Approximate values from a learned model (not calculations):

At the ML-r2SCAN level, MgHf4Ru5 (space group P4/mmm, tetragonal) shows a least unscreened plasma energy over polarisations of 4.29 eV. At the ML-r2SCAN level, HfZr5C5 (space group C2/m, monoclinic) shows a least unscreened plasma energy over polarisations of 2.96 eV. According to ML-r2SCAN, Co3TiP4 (space group C2/c, monoclinic) has a least unscreened plasma energy over polarisations of 2.30 eV. At the ML-r2SCAN level, Ca2AlGe2 (space group Ibam, orthorhombic) shows a least unscreened plasma energy over polarisations of 1.92 eV. According to ML-r²SCAN+rVV10, Sr2InAl2 (space group Cmc2_1, orthorhombic) has a least unscreened plasma energy over polarisations of 1.67 eV. According to ML-r2SCAN, Mg5Zr5CoIrRh6 (space group Cmmm) has a least unscreened plasma energy over polarisations of 2.69 eV. According to ML-r2SCAN, Rh6Sb2P (space group P-62m, hexagonal) has a least unscreened plasma energy over polarisations of 2.74 eV. At the ML-r2SCAN level, Ti2OAl (space group Cmcm, orthorhombic) shows a least unscreened plasma energy over polarisations of 2.06 eV. At the ML-r2SCAN level, Ca3CoGa3Ge2 (space group P-62m) shows a least unscreened plasma energy over polarisations of 2.38 eV. According to ML-r2SCAN, LaY2Ni2 (space group C2/c, monoclinic) has a least unscreened plasma energy over polarisations of 2.10 eV. At the ML-r2SCAN level, Zr4CuP5 (space group P2/m, monoclinic) shows a least unscreened plasma energy over polarisations of 2.54 eV. At the ML-r2SCAN level, Ti3Ga3Al2 (space group Pmmm, orthorhombic) shows a least unscreened plasma energy over polarisations of 3.41 eV. According to ML-r2SCAN, Ag2AuBi3 (space group P6_3/mmc, hexagonal) has a least unscreened plasma energy over polarisations of 5.42 eV. At the ML-r²SCAN+rVV10 level, Y3Sc3RuBi2 (space group Amm2, orthorhombic) shows a least unscreened plasma energy over polarisations of 1.62 eV. At the ML-r2SCAN level, La3Y3Ti7Ga7Au4 (space group R-3m) shows a least unscreened plasma energy over polarisations of 1.20 eV. At the ML-r2SCAN level, PmAg4Cd (space group P6/mmm, hexagonal) shows a least unscreened plasma energy over polarisations of 4.64 eV.